formula & space group & functional & remark & result \\
\hline
AgBa₂TeO₆ & Fm3̄m & ML-r2SCAN meta-GGA & - & Drude plasma frequency 2.53 eV \\
BaZrO₃/Pb₀.₅Ba₀.₅ZrO₃ heterostructure, (001) orientation, at the in-plane lattice constant of Sr₀.₅Pb₀.₅Zr₀.₇₅Sn₀.₂₅O₃ & - & an ML model of a dielectric-dependent hybrid+SOC & this method failed a lab check & VBO (BaZrO₃ relative to Ba₀.₅Pb₀.₅ZrO₃) -0.88 eV \\